Machine-learning estimates, not calculations

estimated HSE06 gives the Fe_i defect immediately neighbouring the Na_i defect in wurtzite AlN (P63mc) a stabilization energy of the pair in Fe_i(0) + Na_i(-1) → Fe_i–Na_i(-1) of 0.81 eV.